Estimates for ideal, clean interfaces

| Compound | Method | Remark | Work of separation [J/m²] |
|---|---|---|---|
| VN(100) (Fm3̄m)/Sc₃InN(100) (Pm3̄m) | ML-predicted r²SCAN+rVV10 | - | 2.62 |
| Sc₂C(0001) (P3̄m1)/Dy(101̄0) (P6₃/mmc) | ML-predicted r²SCAN+rVV10 | - | 1.97 |
| TbMg(110) (Pm3̄m)/Ti₂AlC(0001) (P6₃/mmc) | ML-predicted r²SCAN+rVV10 | - | 2.67 |
| PrMg(110) (Pm3̄m)/Rb₂O(110) (Fm3̄m) | ML-predicted r²SCAN+rVV10 | this method failed a lab check: work of separation | 1.07 |
| CuRhO₂(101̄4) (R3̄m)/GaP(110) (F4̄3m) | ML-predicted r²SCAN+rVV10 | - | 1.56 |
| Pd₃Sn(111) (Pm3̄m)/Sn(101) (I4₁/amd) | ML-predicted r²SCAN+rVV10 | - | 2.14 |
| ScAl₃(111) (Pm3̄m)/NiAl(110) (Pm3̄m) | ML-predicted r²SCAN+rVV10 | - | 2.75 |
| IrGe(011) (Pnma)/Pd₄Se(110) (P4̄2₁c) | ML-predicted r²SCAN+rVV10 | - | 3.1 |